Estimates for ideal, clean interfaces

At the ML-predicted r2SCAN+rVV10 level, a cubic Nb₃Pt(111)/cubic SrO(100) stack (remark: this method failed a lab check: work of separation) shows a work of interfacial separation of 1.84 J/m^2.
According to ML-predicted r2SCAN+rVV10, Pm-3m LuPd(100) on P63/m Nb3Te4(10-10) has a work of interfacial separation of 1.98 J/m^2.